Neural-network predictions for materials that may not exist (not calculations):

Calculations on the (010) surface of RbScBr4 (C2/c) with ML-r2SCAN+rVV10 yield a specific surface energy of 0.1 J m⁻².
With ML-DFT-r2SCAN, we obtain for SrGa2Al6 (P4/mmm) an enthalpy of formation of -0.2 eV/atom.
Calculations on As2(SeO3)3 (P21/c, monoclinic) with ML-DFT-r2SCAN yield a high-frequency dielectric constant ε∞ of 3.5.
Calculations on Zr4Au2C3 (R-3m, rhombohedral) with ML-DFT-r2SCAN yield a plasma frequency ωp of 3.4 eV.
Calculations on Zn3Fe8SnO16 (Pm) with ML-DFT-HSE06 yield an estimated energy gap of 1.2 eV.
With ML-DFT-r2SCAN, we obtain for TiSeBr (P21/m, monoclinic) a shear modulus G of 15 GPa.
With ML-DFT-r2SCAN, we obtain for MgGa (P-6m2) an estimated energy gap of 0.0 eV.
Calculations on the point defect O(i) in Ta3Al2GaSb6O27 (Cm, monoclinic) with ML-r2SCAN with HSE06 band edges (remark: further charges may be stable) yield a (+/0) thermodynamic transition level above the valence band edge of 1.5 eV.
Calculations on Ba3Pt on amorphous SiO2 with ML-DFT-r2SCAN (remark: a learned potential made the glass; this method failed a lab check) yield an effective gate work function φm,eff of 2.8 eV.
With ML-DFT-r2SCAN, we obtain for Y6Cu16Si7 (Fm-3m, cubic) an enthalpy of formation of -0.5 eV/atom.
Calculations on NbNiRhCu (I-4m2, tetragonal) with ML-DFT-r2SCAN yield an enthalpy of formation of -0.3 eV/atom.
With an ML model of the study of adsorption in HSE06 (starting from r2SCAN's structures), we obtain for the (100) Hf2Ge9Au surface (I41/a, tetragonal) an energy of hydrogen adsorption with the Heyd–Scuseria–Ernzerhof (HSE06) functional of -0.2 eV.
With ML-r2SCAN+rVV10, we obtain for NbV2Ge4P4 (Cmcm, orthorhombic) an estimated energy gap of 0.0 eV.
With ML-DFT-r2SCAN, we obtain for BaSrIn2Se5 (Cc, monoclinic) an electronic dielectric permittivity εel (r2SCAN meta-GGA) of 6.1.
Calculations on SrPt3Cu2 (P6/mmm, hexagonal) with ML-DFT-HSE06 yield an estimated energy gap of 0.0 eV.
With ML-DFT-r2SCAN, we obtain for the neutral point defect v(Mn) in ScMn (Fd-3m, cubic) (μ_Mn at the Mn-rich limit) an energy of formation of 1.5 eV.
Calculations on amorphous B30Ti30Y21Mn19 oxide with ML-r2SCAN+rVV10 (remark: a learned potential made the glass) yield a formation energy per atom of -3.0 eV/atom.
With ML-DFT-r2SCAN, we obtain for NbTa2B3O12 (P-1) an estimated energy gap of 3.2 eV.
With ML-DFT-r2SCAN, we obtain for LiTiPd2 (Fm-3m, cubic) an estimated energy gap of 0.0 eV.
Calculations on amorphous Ti36Ta36Pb28 oxide with ML-r2SCAN+rVV10 (remark: a learned potential made the glass) yield a formation energy per atom of -2.8 eV/atom.
Calculations on Rh in Al at 850 K with ML-DFT-r2SCAN yield a grain boundary segregation free energy of -0.5 eV.
Calculations on arsenic-tellurium glass (53 at.% As and 47 at.% Te) with ML-r2SCAN+rVV10 (remark: a learned potential made the glass) yield a formation energy per atom of 0.1 eV/atom.
With ML-DFT-r2SCAN, we obtain for SrMg2PtAu (I4/mmm) a plasma frequency ωp of 5.1 eV.
Calculations on amorphous SiO2/HfO2 with an oxide layer of 75% Nd and 25% Ti with ML-DFT-r2SCAN (remark: a learned potential made the glass; this method failed a lab check; the HfO2 is largely crystalline) yield a threshold voltage shift of -0.43 V.